Approximate values: calculated results with some random noise added.

For the (0/1−) acceptor level above the valence band for Ga on Si's site next to Sn on Si's site in α-quartz SiO2 (P3221), the approximate r2SCAN value is 0.9 eV.
For the (H_i–V_W) defect complex in 2H-Se2W (remark: at or just beyond a band edge in HSE06), the (2−/3−) triple acceptor level above the valence band at the approximate r2SCAN level of theory is 1.15 eV.
For S on C's site next to vanadium (V, which isn't a vacancy) on Si's site in 4H-SiC (P63mc), the (3+/2+) triple donor level above the valence band at the approximate HSE06 level of theory is 0.03 eV.
For the (H_i–Al_Zn) defect complex in GaInO4Zn (P2/m, no. 10, chemically ordered alloy) (remark: at or just beyond a band edge in HSE06), the (2+/0) transition level above the valence band at the approximate HSE06 level of theory is 2.9 eV.
For a V_La center in rhombohedral AlLaO3 (R-3c, no. 167), the (0/1−) acceptor level above the valence band at the approximate PBE0 level of theory is about 0.67 eV.
